crystal & symmetry & system & functional & remark & result \\
\hline
Ir3Pd3Se8 & R-3m & (10-14) surface & ML-r2SCAN+rVV10 & - & surface energy 0.90 J/m² \\
monoclinic HgCd2S3 & Cc & interstitial H (H_i) & ML-HSE06 & further charges may be stable & transition level above valence band (+1/0) 1.52 eV \\
film of TaB2 (10-11) on B (10-11) & - & - & ML-r2SCAN+rVV10 with HSE06 band edges & this method failed a lab check & electron barrier 1.55 eV \\
amorphous Fe51Ni13P36 & - & - & ML-r²SCAN & a learned potential made the glass & formation energy -0.21 eV/atom \\
RbSmS2 (0001)/Ga3N4 (0001) (P6_3/m) heterojunction & - & - & ML-r2SCAN+rVV10 with HSE06 band edges & 4f levels left out & valence offset (film less substrate) 1.50 eV \\
orthorhombic NdVMo2PO6 & Cmmm & - & ML-HSE06 & 4f levels left out & estimated band gap 1.06 eV \\
tetragonal Cu2HgSiTe4 & I-42m & Cu–Hg antisite pair, charge: 0 & ML-r2SCAN+rVV10 & - & energy to exchange two nearby atoms 0.26 eV \\
monoclinic CaAgGe & C2 & - & ML-r²SCAN & - & shear modulus 34.4 GPa \\
orthorhombic barium dicarbide & Cmmm & (010) surface plane & ML-r²SCAN & - & surface energy 0.34 J/m² \\
amorphous As16Te71Se13 & - & - & an ML model of a learned potential & - & density 5.50 g/cm³ \\
Rh & Fm-3m & dilute Cr solute & ML-r²SCAN & - & heat of solution from its element -0.57 eV \\
MgH2 (100)/cubic GaN (100) heterojunction & - & - & ML-r2SCAN+rVV10 with HSE06 band edges & - & valence offset (film less substrate) -0.70 eV \\
orthorhombic HgMo2Pd2Pb & Pnma & - & ML-r²SCAN & - & formation energy 0.00 eV per atom \\
amorphous (SiO2)0.744(Ga2O3)0.111(GeO2)0.144 & - & - & ML-r2SCAN+rVV10 & a learned potential made the glass & Young's modulus 61 GPa \\
interface of Pb0.5Sr0.5TiO3 with PbTiO3, coherently strained to (001)-oriented CaHfO3 & - & - & an ML model of a dielectric-dependent hybrid + spin-orbit coupling & this method failed a lab check & electron barrier from the first layer into the second -0.12 eV \\
β-Al0.25In0.25Ga1.5O3/β-Al0.75Ga1.25O3 on β-Al0.75In0.25GaO3(010) & - & - & an ML model of a dielectric-dependent hybrid + spin-orbit coupling & this method failed a lab check & hole barrier from the first layer into the second -0.01 eV \\